These calculated values have been blurred a little, so none is exact

approximate HSE06 gives Al on Zr's site next to Ga on Zr's site in monoclinic ZrO2 (space group P21/c) (remark: the host may rearrange around Al_Zr–Ga_Zr(+2); the host may rearrange around Al_Zr(+1); the host may rearrange around Ga_Zr(+1)) a binding energy Eb (Al_Zr^{+} + Ga_Zr^{+} → (Al_Zr-Ga_Zr)^{2+}, positive if bound) of 1.61 eV.
approximate HSE06 gives the vacancy–vacancy complex (V_Mo–V_Mo) in 2H-MoS2 (remark: v_Mo–v_Mo(-1) can rearrange into a lower defect; v_Mo–v_Mo can rearrange into a lower defect; the host may rearrange around v_Mo–v_Mo(-1)) a binding energy Eb (V_Mo^{-} + V_Mo^{0} → (V_Mo-V_Mo)^{-}, positive if bound) of 2.78 eV.